Learned estimates of DFT results (not calculations)

[an ML model of the study of a defect (r²SCAN+rVV10, against HSE06's band edges)] ScSbTe3 in #160, S_i (remark: further charges may be stable): E_f(defect) at EF = (EV + EC)/2 for the most favorable chemical potentials = 1.53 eV
[ML-r²SCAN] Na3Ba2TaO6 (sodium barium tantalum oxide) in #12: electron band mass = 0.75 m_0
[ML-r²SCAN+rVV10] melt-quenched amorphous Zr0.55Nb0.31Ta0.14O2.225 (remark: a learned potential made the glass): formation energy per atom (E_form) = -3.30 eV/atom
[ML-HSE06] amorphous Sb69La31 oxynitride with 27% N (remark: a learned potential made the glass): estimated bandgap with tail states = 3.04 eV
[ML-r²SCAN] Ta4SnB3 (tantalum tin boride) in #194, (21-30) face: surface energy per unit area = 2.64 J/m2
[ML-r²SCAN+rVV10] P-6m2 TaN(11-20) on P-3m1 BaMg2Sb2(10-11) (remark: this method failed a lab check): work of separation W_sep = 1.68 J/m2
[ML-r²SCAN+rVV10] melt-quenched amorphous In0.27Ge0.14Te0.59 (remark: a learned potential made the glass): density ρ = 5.65 g/cc
[ML-r²SCAN+rVV10] Ce3Y12Pd2Se23 (cerium yttrium palladium selenide) in #166: estimated bandgap = 0.00 eV
[an ML model of a learned potential] amorphous La41Al34Mg18Si7 oxide: density ρ = 4.56 g/cc
[ML-r²SCAN] amorphous SiO2/HfO2 with an oxide layer of 75% Rb and 25% W (remark: a learned potential made the glass; this method failed a lab check; the HfO2 is largely crystalline): threshold voltage shift = -1.630 V
[ML-r²SCAN+rVV10 with HSE06 band edges] film of CsBr (110) [Pm-3m] on CaGa2As2 (20-25) [R-3m]: valence band offset (CsBr relative to CaGa2As2) = -4.43 eV
[ML-r²SCAN] InGaAs2 (001)–YCu2 interface: γ_int = -0.98 J/m2